Rough figures, taken from calculations and perturbed at random.

The approximate r²SCAN+rVV10 with HSE06 band edges value of the barrier height for electrons going from ZrSeS to MoSeTe for a vertical MoSeTe/ZrSeS heterostructure of monolayers (remark: unreliable, as it has next to no gap) is 1.57 eV.
If you need the barrier height for electrons going from HfS2 to HfSeS for a vertical HfSeS/HfS2 heterostructure of monolayers, approximate r²SCAN+rVV10 with HSE06 band edges gives 0.1 eV.
Next is a vertical WSTe/Mo0.25W0.75Se2 heterostructure of monolayers, where approximate r²SCAN+rVV10 with HSE06 band edges puts the barrier height for electrons going from Mo0.25W0.75Se2 to WSTe at 0.71 eV.
We report the approximate r²SCAN+rVV10 with HSE06 band edges barrier height for electrons going from MoO3 to InSe for InSe on MoO3 (remark: unreliable, as it has next to no gap) as 1.25 eV.
What does approximate r²SCAN+rVV10 with HSE06 band edges give for the barrier height for electrons going from MoSeTe to Mo0.75W0.25Te2 of a vertical Mo0.75W0.25Te2/MoSeTe heterostructure of monolayers? about -0.18 eV.
For a system consisting of a vertical InSe/HgI2 heterostructure of monolayers, the approximate r²SCAN+rVV10 with HSE06 band edges barrier height for electrons going from HgI2 to InSe is -0.84 eV.
The approximate r²SCAN+rVV10 with HSE06 band edges number for the barrier height for electrons going from CH to BN of a vertical BN/CH heterostructure of monolayers is about -0.16 eV.
Evaluating the barrier height for electrons going from HfS2 to MoTeS for a vertical MoTeS/HfS2 heterostructure of monolayers with approximate r²SCAN+rVV10 with HSE06 band edges gives 0.1 eV.
We consider a vertical InSe/PtTeS heterostructure of monolayers, for which the approximate r²SCAN+rVV10 with HSE06 band edges barrier height for electrons going from PtTeS to InSe is about 1.7 eV.
Estimated barrier height for electrons going from Mo0.75W0.25S2 to PbI2 for a vertical PbI2/Mo0.75W0.25S2 heterostructure of monolayers (approximate r²SCAN+rVV10 with HSE06 band edges): about -0.42 eV.
Approximate r²SCAN+rVV10 with HSE06 band edges puts the barrier height for electrons going from BiTeI to WTeSe for a vertical WTeSe/BiTeI heterostructure of monolayers at 1.30 eV.
